# Estimates from a network trained on simulations for materials that may not exist (not simulated directly)

When Y₂S₂O (Fmmm, No. 69) is calculated with ML-HSE06+D3 (remark: without LO-TO splitting), the maximum zone-center phonon frequency (no LO-TO splitting) is 548 1/cm.
We ran ML-r2SCAN on Sc₁₆Pd₈C₃N (P1, No. 1) and found that its bulk modulus is 107 GPa.
When a phosphorus monovacancy in Na₄Sr₂SiP₄ (P6₃/m, No. 176) is calculated with ML-DD-RSH-CAM (remark: further charges may be stable), the acceptor ionization energy (0/−1) is 2.03 eV.
When a-Si₂₉.₁Sr₆.₄O₆₄.₅ is calculated with ML-r2SCAN with HSE06's shift (remark: a learned potential made the glass; this method failed a lab check), the estimated optical gap E_opt from Tauc extrapolation is 6.65 eV.
We ran ML-HSE06 on BiBS₃O₁₂ (C2/c, No. 15) and found that its estimated band gap E_g is 6.27 eV.
We ran ML-r2SCAN+rVV10 on InTe in bilayer form (remark: this method failed a lab check) and found that its W_sep is 0.229 J/m^2.
We ran ML-r2SCAN+rVV10 on Ba₃AlBi₃(010) (Cm, No. 8) (from the bulk band edges) and found that its E_vac − E_VBM is 3.43 eV.
When amorphous SiO2/HfO2 with an oxide layer of Al, at 10.9×10¹⁴ cations/cm² is calculated with ML-r2SCAN (remark: a learned potential made the glass; this method failed a lab check; the HfO2 is largely crystalline), the ΔVt is 0.200 V.
We ran ML-r2SCAN+rVV10 on Cs₂LiAs₇(11-20) (R3m, No. 160) and found that its E_vac − E_VBM is 3.78 eV.
We ran ML-r2SCAN+rVV10 with HSE06 band edges on the cubic ScPt₃(100)/tetragonal Cu₂ZnGeSe₄(001) contact (remark: this method failed a lab check) and found that its n-type SBH is 0.25 eV.
We ran ML-r2SCAN on TiAgAu₄ (P4/mmm, No. 123) and found that its E_form is -0.23 eV per atom.
We ran ML-r2SCAN on Cs3LaBi2O9 (Pnma) (remark: without LO-TO splitting) and found that its maximum zone-center phonon frequency (no LO-TO splitting) is 725 1/cm.
We ran ML-r2SCAN+rVV10 on Cs₈Rb₃TlB₃As₇ (P-1, No. 2) and found that its bulk modulus is 14.8 GPa.
When Ag2HgMg5Al2Te10 (C2) is calculated with ML-r2SCAN, the high-frequency dielectric constant ε_∞ (r2SCAN) is 6.42.
We ran ML-r2SCAN on BaPdZn₄ (Pmma, No. 51) and found that its free-carrier plasma frequency is 4.33 eV.
We ran ML-DD-RSH-CAM on Mn on Te's site in Mg3MnTe4 (Pmn21) (remark: further charges may be stable) and found that its acceptor ionization energy (0/−1) is 2.57 eV.
We ran ML-r2SCAN on Zn4MnSe4 (I-42m) (at 300 K) and found that its κ_L (isotopically pure) is 10.8 W/m-K.
When a β-Al₀.₇₅In₀.₅Ga₀.₇₅O₃/β-Al₀.₂₅In₀.₂₅Ga₁.₅O₃ heterostructure on β-Al₁.₅In₀.₂₅Ga₀.₂₅O₃(001) is calculated with an ML model of a dielectric-dependent hybrid + spin-orbit coupling (remark: this method failed a lab check), the ΔE_c (β-Al₀.₂₅In₀.₂₅Ga₁.₅O₃ relative to β-Al₀.₇₅In₀.₅Ga₀.₇₅O₃) is 0.01 eV.
When Fe₃NiP₈ (P2/m, No. 10) is calculated with ML-r2SCAN, the ρ(300 K) is 38.7 μΩ cm.
We ran ML-r2SCAN on ThCu₄Ni(111) (F-43m, No. 216) and found that its O adsorption energy (r2SCAN) is -1.74 eV.
When BaSc₈Sn₂GeBiPt₈(20-1) (P2₁/m, No. 11) is calculated with ML-r2SCAN+rVV10, the work function Φ is 3.58 eV.
When TbH₃O₃ (P-1, No. 2) (for T = 300 K) is calculated with ML-r2SCAN, the κ_L (isotopically pure) is 3.6 W/m-K.
We ran ML-r2SCAN+rVV10 on Cr₃S₄ in bilayer form (remark: this method failed a lab check) and found that its W_sep is 0.366 J/m^2.
We ran ML-r2SCAN with HSE06 band edges on O vacancy in Ba2AuScO6 (R-3m) (remark: further charges may be stable) and found that its charge-state transition level (+1/0) referenced to the VBM is 1.47 eV.